Surrogate-model predictions

Q: What does ML-r2SCAN give for YIr2ZnGa2 in P-3m1?
A: The bulk modulus is 145 GPa.